# Output of a DFT surrogate for real and hypothetical materials

We ran ML-r²SCAN+rVV10 shifted to the HSE06 gap on tetragonal Cs2TiI2Cl4 (#139) and found that its onset of direct absorption at 10 per μm is 2.7 eV.
We ran ML-r²SCAN on orthorhombic Zr6OSe2 (#58) and found that its highest plasma frequency is 2.6 eV.
When tetragonal Ca2AuSn (#123) is calculated with ML-r²SCAN, the resistivity times mean free path along worst axis is 34 ×10⁻¹⁶ Ω m².
We ran ML-r²SCAN on zircon-type thorium germanate and found that its birefringence is 0.08.
We ran ML-HSE on monoclinic Al7O10 (#12) and found that its birefringence is 0.05.
When CaPd2Ga2 (P21/m) is calculated with ML-r²SCAN, the least unscreened plasma energy over polarisations is 3.5 eV.
We ran ML-r²SCAN on tetragonal SrCr2P2 (#139) and found that its wavelength (dip in reflectance) is 529 nm.
We ran ML-HSE on monoclinic KAgHfSeS2 (#11) and found that its estimated least direct gap is 1.4 eV.
We ran ML-r²SCAN+rVV10 and r²SCAN on hexagonal BaZnOTe (#186) and found that its largest clamped film e31f is 0.29 C/m².
We ran ML-r²SCAN with spin–orbit coupling on trigonal SrZrTeO6 (#149) and found that its valence spin splitting is 4.8 meV.
We ran ML-r²SCAN on orthorhombic Y2TaCr2Ni6O15 (#25) and found that its density is 6.3 g/cm³.
When Sc3Fe3Ni2Ge (C2/m) is calculated with ML-r²SCAN, the lead of parallel spins over the best other order is -4 meV per magnetic atom.